Estimated by a model fitted to DFT

crystal	method	remark	work per unit area to separate the interface into two free surfaces [J/m^2]
LaH2(110) deposited on NiB(110)	ML-r²SCAN+rVV10	-	2.76
IrO2(100) deposited on FeNi(100)	ML-r²SCAN+rVV10	-	4.25
Cmcm CaAg(010) on R-3m Ba2NF(01-12)	ML-r²SCAN+rVV10	this method failed a lab check: work of separation	0.68
P4/mbm V3B2(201) on Pnma LaInO3(001)	ML-r²SCAN+rVV10	this method failed a lab check: work of separation	3.32